Estimated by a model fitted to DFT

Calculations on the zirconium–nickel complex (Zr(Zn)–Ni(i)) in wurtzite zinc monoxide (P6_3mc) with ML-predicted HSE06 (remark: shallow levels aren't counted) yield a transition level ε(+3/+2) measured from the VBM of 1.12 eV. With estimated HSE06, we obtain for P on O's site next to interstitial H in α-Al2O3 (R-3c) (remark: shallow levels aren't counted) a transition level ε(0/-2) measured from the VBM of 6.76 eV. Calculations on the nitrogen–sodium complex (N(O)–Na(Hf)) in monoclinic hafnium(IV) oxide (P2_1/c) with ML-estimated HSE06 (remark: shallow levels aren't counted) yield a transition level ε(+1/0) measured from the VBM of 1.94 eV. Calculations on the yttrium–manganese complex (Y(In)–Mn(i)) in indium gallium zinc oxide (P2/m) (alloy with ordered site occupancy) with ML-predicted HSE06 (remark: shallow levels aren't counted) yield a transition level ε(+4/+3) measured from the VBM of 0.41 eV. Calculations on the arsenic–copper complex (As(N)–Cu(Ga)) in hexagonal gallium mononitride with ML-estimated HSE06 (remark: shallow levels aren't counted) yield a transition level ε(+2/+1) measured from the VBM of 0.23 eV.